A fitted model's guesses for known or invented materials

[ML-HSE06 + SOC] Al0.6875Ga0.3125Sb/In0.1875Ga0.8125As0.25Sb0.75 heterojunction on a (001) GaSb substrate: predicted Eg(first layer) = 1.33 eV
[ML-r2SCAN+U] Ca2MnO2(BO3) (Pbam): energy of the lowest non-ferromagnetic order relative to the ferromagnetic state = -5 meV per magnetic atom